These calculated values have been blurred a little, so none is exact

Calculations on the Ti_Hf-H_i complex in monoclinic HfO2 with approximate HSE06 yield a binding energy of the neutral pair of 2.13 eV.